ZrIr2–InGaP2(001) interface
functional: ML-r2SCAN with HSE06 band edges
remark: this method failed a lab check
hole barrier: 1.07 eV

Rh–AlN(10-10) interface
functional: ML-r2SCAN with HSE06 band edges
remark: this method failed a lab check
hole barrier: 2.36 eV

WN–SiGe(110) interface
functional: ML-r2SCAN with HSE06 band edges
remark: this method failed a lab check
hole barrier: 0.40 eV

CuAl2–GaN(10-10) interface
functional: ML-r2SCAN with HSE06 band edges
remark: this method failed a lab check
hole barrier: 2.44 eV

MoSi2 on β-Ga2O3(001)
functional: ML-r2SCAN with HSE06 band edges
remark: this method failed a lab check
hole barrier: 3.83 eV

Pt5Ga3–GaN(10-10) interface
functional: ML-r2SCAN with HSE06 band edges
remark: this method failed a lab check
hole barrier: 1.97 eV

VPt3–GaAs(001) interface
functional: ML-r2SCAN with HSE06 band edges
remark: this method failed a lab check
hole barrier: 0.54 eV

Mo2B on diamond(001)
functional: ML-r2SCAN with HSE06 band edges
remark: this method failed a lab check
hole barrier: 1.20 eV

TiPt8–GaP(110) interface
functional: ML-r2SCAN with HSE06 band edges
remark: this method failed a lab check
hole barrier: 1.00 eV

ErS on Ge(001)
functional: ML-r2SCAN with HSE06 band edges
remark: this method failed a lab check; 4f levels left out
hole barrier: 0.01 eV

VP4–InP(110) interface
functional: ML-r2SCAN with HSE06 band edges
remark: this method failed a lab check
hole barrier: 1.04 eV

Ti3Au–Si(001) interface, with interfacial Ag
functional: ML-r2SCAN with HSE06 band edges
remark: this method failed a lab check
hole barrier: 0.81 eV

NbCrN–diamond(001) interface
functional: ML-r2SCAN with HSE06 band edges
remark: this method failed a lab check
hole barrier: 1.21 eV

Ta2C–Cd2SeTe(001) interface
functional: ML-r2SCAN with HSE06 band edges
remark: this method failed a lab check
hole barrier: 1.09 eV

W2B–O-terminated diamond(111) interface
functional: ML-r2SCAN with HSE06 band edges
remark: this method failed a lab check
hole barrier: 2.12 eV

Sr–N-terminated diamond(001) interface
functional: ML-r2SCAN with HSE06 band edges
remark: this method failed a lab check
hole barrier: 1.90 eV